Crystal, Functional, Schottky barrier Φn [eV]
cadmium(0001) on an yttrium orthoaluminate (001) (orthorhombic perovskite type) substrate, ML-r2SCAN+rVV10 with HSE06 band edges, 3.31
Au(001) on Sc2O3(110) (bixbyite structure), ML-r2SCAN+rVV10 with HSE06 band edges, 3.09
titanium aluminide (101) on a boron nitride (110) (zinc blende structure) substrate, ML-r2SCAN+rVV10 with HSE06 band edges, 3.12
nickel(111) on a magnesium oxide (001) (rock salt type) substrate, ML-r2SCAN+rVV10 with HSE06 band edges, 3.54
bismuth(0001) on a magnesium oxide (001) (rock salt type) substrate, ML-r2SCAN+rVV10 with HSE06 band edges, 4.19
Mo(110) on SnO2(101) (rutile structure), ML-r2SCAN+rVV10 with HSE06 band edges, -0.31
vanadium(110) on a boron oxide (01−11) (trigonal boria type) substrate, ML-r2SCAN+rVV10 with HSE06 band edges, 3.23
Na(110) on LiYF4(101) (scheelite structure), ML-r2SCAN+rVV10 with HSE06 band edges, 2.13